Q: What does ML-r2SCAN+rVV10 give for amorphous Ti-Ba-Al-O (cation ratio Ti:Ba:Al = 61:31:8) (remark: a learned potential made the glass)?
A: The density ρ is 4.38 g cm⁻³.

Q: What does ML-r2SCAN+rVV10 give for amorphous Ga0.56Zn0.44O1.28 (remark: a learned potential made the glass)?
A: The density ρ is 5.29 g cm⁻³.

Q: What does ML-r2SCAN+rVV10 give for amorphous Hf0.55Pb0.45O1.55 (remark: a learned potential made the glass)?
A: The density ρ is 8.83 g cm⁻³.

Task: estimate the ML-r2SCAN+rVV10 result for amorphous Hf0.49Ti0.29Al0.13Sc0.09O1.89 (remark: a learned potential made the glass).
Answer: density ρ 6.83 g cm⁻³

Q: What does ML-r2SCAN+rVV10 give for amorphous Si94Y6 oxynitride with 35% N (remark: a learned potential made the glass)?
A: The density ρ is 2.76 g cm⁻³.

Task: estimate the ML-r2SCAN+rVV10 result for amorphous SiZrOxNy (Si:Zr = 97:3, O:N = 41:59) (remark: a learned potential made the glass).
Answer: density ρ 2.91 g cm⁻³

Task: estimate the ML-r2SCAN meta-GGA result for amorphous Fe0.83Ga0.06B0.11 (remark: a learned potential made the glass).
Answer: density ρ 7.50 g cm⁻³

Q: What does ML-r2SCAN+rVV10 give for amorphous LaSiOxNy (La:Si = 51:49, O:N = 34:66) (remark: a learned potential made the glass)?
A: The density ρ is 5.09 g cm⁻³.

Q: What does ML-r2SCAN+rVV10 give for amorphous As0.07Te0.45Se0.48 (remark: a learned potential made the glass)?
A: The density ρ is 5.07 g cm⁻³.

Task: estimate the ML-r2SCAN+rVV10 result for amorphous B37Ta37Na26 oxide (remark: a learned potential made the glass).
Answer: density ρ 4.93 g cm⁻³

Q: What does ML-r2SCAN+rVV10 give for amorphous P0.09Te0.17Se0.74 (remark: a learned potential made the glass)?
A: The density ρ is 4.41 g cm⁻³.

Q: What does ML-r2SCAN+rVV10 give for amorphous Al0.91Ti0.09O1.545 (remark: a learned potential made the glass)?
A: The density ρ is 3.26 g cm⁻³.

Task: estimate the ML-r2SCAN+rVV10 result for amorphous Al0.56Ti0.44O1.72 (remark: a learned potential made the glass).
Answer: density ρ 3.56 g cm⁻³

Task: estimate the ML-r2SCAN+rVV10 result for amorphous Sn45Ga39Zn16 oxide (remark: a learned potential made the glass).
Answer: density ρ 6.05 g cm⁻³

Task: estimate the ML-r2SCAN meta-GGA result for amorphous Al0.54Zn0.26Ti0.2 (remark: a learned potential made the glass).
Answer: density ρ 4.34 g cm⁻³

Q: What does ML-r2SCAN+rVV10 give for amorphous Si0.51Te0.12Se0.37 (remark: a learned potential made the glass)?
A: The density ρ is 3.42 g cm⁻³.

Q: What does ML-r2SCAN+rVV10 give for amorphous W0.31Ga0.31Ge0.23Si0.15O2.155 (remark: a learned potential made the glass)?
A: The density ρ is 4.43 g cm⁻³.

Q: What does ML-r2SCAN meta-GGA give for amorphous N33W40Al27 (remark: a learned potential made the glass)?
A: The density ρ is 10.70 g cm⁻³.

Task: estimate the ML-r2SCAN+rVV10 result for amorphous Nb0.87Sr0.13O2.305 (remark: a learned potential made the glass).
Answer: density ρ 4.34 g cm⁻³

Q: What does ML-r2SCAN+rVV10 give for amorphous Ta44Ti32Si13Nb11 oxide (remark: a learned potential made the glass)?
A: The density ρ is 5.53 g cm⁻³.

Task: estimate the ML-r2SCAN+rVV10 result for amorphous Si66Ca16B12La6 oxide (remark: a learned potential made the glass).
Answer: density ρ 2.68 g cm⁻³

Task: estimate the ML-r2SCAN+rVV10 result for amorphous SiCaHfOxNy (Si:Ca:Hf = 70:17:13, O:N = 50:50) (remark: a learned potential made the glass).
Answer: density ρ 3.76 g cm⁻³

Q: What does ML-r2SCAN+rVV10 give for amorphous SiAlYZrOxNy (Si:Al:Y:Zr = 52:25:17:6, O:N = 82:18) (remark: a learned potential made the glass)?
A: The density ρ is 3.38 g cm⁻³.

Task: estimate the ML-r2SCAN meta-GGA result for amorphous Co0.47Fe0.42Nb0.11 (remark: a learned potential made the glass).
Answer: density ρ 8.38 g cm⁻³

Q: What does ML-r2SCAN+rVV10 give for amorphous Ge62Hf38 oxide (remark: a learned potential made the glass)?
A: The density ρ is 5.89 g cm⁻³.

Q: What does ML-r2SCAN+rVV10 give for amorphous Ni73La27 oxide (remark: a learned potential made the glass)?
A: The density ρ is 6.09 g cm⁻³.

Task: estimate the ML-r2SCAN+rVV10 result for amorphous Zr0.4Y0.31La0.25Sc0.04O1.7 (remark: a learned potential made the glass).
Answer: density ρ 5.54 g cm⁻³

Task: estimate the ML-r2SCAN+rVV10 result for amorphous Zr50Hf32Ga18 oxynitride with 29% N (remark: a learned potential made the glass).
Answer: density ρ 6.96 g cm⁻³

Task: estimate the ML-r2SCAN+rVV10 result for amorphous Sn0.09Sb0.14Se0.77 (remark: a learned potential made the glass).
Answer: density ρ 4.81 g cm⁻³

Q: What does ML-r2SCAN+rVV10 give for amorphous B27Zr26Nb25Y22 oxide (remark: a learned potential made the glass)?
A: The density ρ is 4.58 g cm⁻³.

Task: estimate the ML-r2SCAN+rVV10 result for amorphous Zn5Se95 (remark: a learned potential made the glass).
Answer: density ρ 4.24 g cm⁻³

Q: What does ML-r2SCAN+rVV10 give for amorphous Fe32Na30Nb27Mg11 oxide (remark: a learned potential made the glass)?
A: The density ρ is 4.14 g cm⁻³.